Rough figures, taken from calculations and perturbed at random

Calculations on N on O's site next to Ti on Hf's site in HfZrO4 (Pc) (an ordered alloy) with approximate HSE06 yield a (+/−) CTL above the VBM of 2.08 eV.

Calculations on Ca on Al's site next to Hf on Al's site in wurtzite AlN (P63mc) with approximate HSE06 yield a (2+/+) CTL above the VBM of 0.53 eV.

With approximate HSE06, we obtain for a nearest-neighbor Si_{Ga}–H_{i} pair in GaP a (2+/0) CTL above the VBM of 1.06 eV.